A fitted model's guesses

crystal; theory; remark; Schottky barrier to the conduction band [eV]
monolayer Bi2Te3 on Cd(0001); ML-r²SCAN+rVV10 with HSE06 band edges; this method failed a lab check; -0.80
ML InSe/VSe2 interface; ML-r²SCAN+rVV10 with HSE06 band edges; this method failed a lab check; 1.05